Estimates from a network trained on simulations

Calculations on Hf23N24 in R-3m with ML-r²SCAN+rVV10 yield a formation energy of -1.98 eV per atom.
With ML-r²SCAN, we obtain for Dy2CrIr3 in #194 a shear modulus of 70 GPa.
With ML-r²SCAN+rVV10, we obtain for amorphous B60P22Ca18 oxide (remark: a learned potential made the glass) a density of 2.41 g/cm³.
Calculations on the amorphous Ge0.9Mg0.1O1.9/Ge insulator-semiconductor interface with ML-r²SCAN with hybrid band edges (remark: a learned potential made the glass; this method failed a lab check) yield an electron barrier of 1.30 eV.
With ML-r²SCAN+D4, we obtain for GeClF3 in Cmc21 a formation energy of -2.21 eV per atom.
With ML-r²SCAN, we obtain for TcAlSi(001) in #129 a surface energy of 2.03 J/m².
With ML-r²SCAN with HSE06 band edges, we obtain for V_{N} in sinoite (Si2ON2) (remark: further charges may be stable) a transition level above valence band (+1/0) of 2.97 eV.
With ML-r²SCAN+rVV10, we obtain for NiCl in #216 a formation energy of -0.38 eV per atom.